Surrogate-model predictions for known or invented materials:

ML-r²SCAN+U run on Na2Ca6Mn8Si15H3O42(AlO3) (P1, no. 1), V_Si⁰, Si-rich finished: formation energy E_f = 2.5 eV
ML-r²SCAN+rVV10 run on Ag2CaSiTe4 (I-42m, no. 121), V_Te⁰, Te-rich finished: formation energy E_f = 1.9 eV
ML-r²SCAN+rVV10 run on Gd3Zr6MoO19 (P4/m), neutral Gd vacancy, Gd-rich finished: formation energy E_f = 9.5 eV
ML-r2SCAN run on TiIrS4 (Pc), neutral S vacancy, S-rich finished: formation energy E_f = 1.1 eV